Throughout this document, values are a machine-learned model's estimates of what the named functional would produce, not calculations or measurements. Some random noise has been added.

We report the ML-HSE06 Eb for neutral defects (positive if bound) for As on O's site next to Ca on Hf's site in HfZrO4 (Pc, an ordered alloy) as 2.0 eV.
ML-HSE06 | the (Zr_i + H_i) complex in 3C-silicon carbide | binding energy (positive if they attract) (between neutral defects) | 1.92 eV
With exchange and correlation described by ML-HSE06, the binding energy (positive if they attract) (between neutral defects) for a vacancy of Al next to Ni on Al's site in zinc-blende AlAs (F-43m) is 0.8 eV.
The value we adopt for the ML-HSE06 binding energy (neutral defects, energy cost of separating the pair) of a S interstitial neighboring a vanadium interstitial in ferroelectric orthorhombic hafnia is 4.1 eV.
Applied to an Y_B-F_i pair in h-BN, ML-HSE06 gives the pair binding energy for neutral pair from neutral constituents (positive means attraction) as about 1.7 eV.
Applied to a vanadium atom occupying an Al lattice site next to Fe at an interstitial site in rhombohedral LaAlO₃ (R3̄c), ML-HSE06 gives the binding energy (positive if they attract) (between neutral defects) as about 1.26 eV.
With the ML-HSE06 functional, the neutral-pair binding energy (positive when the pair is more stable than its separate neutral parts) for the nearest-neighbour pair of the Sb_S substitutional defect and an adsorbed Mo atom in ML MoS₂ works out to 1.37 eV.
For a Zr-site vacancy complexed with a Pd dopant on a Si site in zircon-type ZrSiO4, the association energy (isolated defects minus complex) for neutral defects expected from ML-HSE06 is about 2.85 eV.
Property: association energy (neutral pair from neutral constituents, positive = bound); system: C on As's site next to Cl on As's site in zinc-blende AlAs (F-43m); ML-HSE06 value: 2.08 eV.
For a rhenium–lithium defect pair (ReHf–LiZr) in HfZrO4 (HZO) (Pc, an ordered alloy), the ML-HSE06 pair binding energy (isolated defects minus complex) for neutral pair from neutral constituents is about 2.6 eV.
With ML-HSE06, the binding energy for neutral pair from neutral constituents (isolated defects minus complex) for the lithium-tin pair (Li_i–Sn_Zr) in ZrSiO4 (I41/amd, no. 141) is about 1.2 eV.
Note on a pair made of interstitial Ru and interstitial Mn (Ruᵢ–Mnᵢ) in hexagonal BN: binding energy (energy cost of separating the pair) for neutral defects with ML-HSE06 is 1.6 eV.
